At the ML-r²SCAN level, hexagonal SnInTi4N2 in No. 187 shows a plasma frequency of 3.9 eV.